Crystal  Method  Remark  Young modulus [GPa]
amorphous In89Si8Zn3 oxide  ML-r2SCAN+rVV10  a learned potential made the glass  105
a-ZnO-SiO2 (molar ratio 91:9)  ML-r2SCAN+rVV10  a learned potential made the glass  86
Zr41La32Al27 amorphous alloy  ML-r²SCAN  a learned potential made the glass; the modulus is about 15% above a fully relaxed glass's  54
a-In2O3-Ga2O3-SnO2 (33.3 mol% Ga2O3 and 33.3 mol% SnO2, balance In2O3)  ML-r2SCAN+rVV10  a learned potential made the glass  117
a-Sb44Te28S20P8  ML-r2SCAN+rVV10  a learned potential made the glass  23
a-Ta2O5-HfO2 (molar ratio 49.3:50.7)  ML-r2SCAN+rVV10  a learned potential made the glass  106
a-Se60As26Te14  ML-r2SCAN+rVV10  a learned potential made the glass  15
a-Te61Si20Ge19  ML-r2SCAN+rVV10  a learned potential made the glass  20